Calculated results with some random noise added

approximate HSE06 run on 4H-SiC, substitutional Ga on the Si sublattice paired with Si replacing a C atom (remark: Ga_Si–Si_C can rearrange into a lower defect) finished: distance of the 0/-1 level below the conduction band = 0.95 eV